These calculated values have been blurred a little, so none is exact

* sapphire (aluminum(III) oxide), substitutional chlorine impurity at the oxygen site next to a substitutional calcium impurity at the aluminum site (ClO–CaAl): approximate HSE pair binding energy (E$_F$ = E$_v$ + E$_g$/2, isolated defects minus complex) 1.01 eV
* HfZrO4 [Pc], C on O's site next to Sr on Hf's site, an ordered alloy: approximate HSE pair binding energy (C$_{\mathrm{O}}^{+1}$ + Sr$_{\mathrm{Hf}}^{-2}$ -> (C$_{\mathrm{O}}$-Sr$_{\mathrm{Hf}}$)$^{-1}$, isolated defects minus complex) 0.96 eV
* 4H-carborundum, substitutional magnesium impurity at the silicon site next to a substitutional aluminum impurity at the silicon site (MgSi–AlSi): approximate HSE pair binding energy (neutral defects, isolated defects minus complex) 0.76 eV
* m-hafnium(IV) oxide, interstitial copper atom next to a substitutional yttrium impurity at the hafnium site (Cu$_{\mathrm{i}}$–Y$_{\mathrm{Hf}}$): approximate HSE pair binding energy (E$_F$ = E$_v$ + E$_g$/2, isolated defects minus complex) 0.15 eV
* diamond cubic Si [Fd-3m], B on Si's site next to Zn on Si's site: approximate HSE pair binding energy (E$_F$ = E$_v$ + E$_g$/2, isolated defects minus complex) 0.27 eV
* rhombohedral lanthanum aluminium oxide, aluminum vacancy next to a substitutional silicon impurity at the aluminum site (VAl–SiAl): approximate HSE pair binding energy (Si$_{\mathrm{Al}}^{+1}$ + V$_{\mathrm{Al}}^{-3}$ -> (Si$_{\mathrm{Al}}$-V$_{\mathrm{Al}}$)$^{-2}$, isolated defects minus complex) 0.97 eV
* cadmium(II) telluride (CdTe), substitutional indium impurity at the cadmium site next to a substitutional indium impurity at the cadmium site (InCd–InCd): approximate HSE pair binding energy (In$_{\mathrm{Cd}}^{+1}$ + In$_{\mathrm{Cd}}^{+1}$ + 2 e⁻ -> (In$_{\mathrm{Cd}}$-In$_{\mathrm{Cd}}$)$^{0}$, isolated defects minus complex) -0.09 eV
* monoclinic indium gallium zinc oxide (InGaZnO$_4$) [P2/m], zinc-on-gallium antisite next to a substitutional lithium impurity at the zinc site (ZnGa–LiZn), long-range-ordered alloy: approximate HSE pair binding energy (E$_F$ = E$_v$ + E$_g$/2, isolated defects minus complex) -0.12 eV
* monoclinic zirconium(IV) oxide, substitutional yttrium impurity at the zirconium site next to a substitutional nitrogen impurity at the oxygen site (YZr–NO): approximate HSE pair binding energy (N$_{\mathrm{O}}^{+4}$ + Y$_{\mathrm{Zr}}^{-1}$ -> (N$_{\mathrm{O}}$-Y$_{\mathrm{Zr}}$)$^{+3}$, isolated defects minus complex) 1.19 eV
* cubic scandium sesquioxide, substitutional zirconium impurity at the scandium site next to a substitutional nitrogen impurity at the oxygen site (ZrSc–NO): approximate HSE pair binding energy (N$_{\mathrm{O}}^{0}$ + Zr$_{\mathrm{Sc}}^{+1}$ -> (N$_{\mathrm{O}}$-Zr$_{\mathrm{Sc}}$)$^{+1}$, isolated defects minus complex) 0.73 eV
* bixbyite diindium trioxide [Ia-3], interstitial hydrogen atom next to an interstitial hydrogen atom (H$_{\mathrm{i}}$–H$_{\mathrm{i}}$): approximate HSE pair binding energy (neutral defects, isolated defects minus complex) -0.3 eV
* gallium monophosphide (GaP), gallium vacancy next to a substitutional cadmium impurity at the gallium site (VGa–CdGa): approximate HSE (remark: Cd_Ga–v_Ga(0) can rearrange into a lower defect; the host may rearrange around Cd_Ga–v_Ga(0); Cd_Ga–v_Ga can rearrange into a lower defect; v_Ga can rearrange into a lower defect) pair binding energy (neutral defects, isolated defects minus complex) 1.9 eV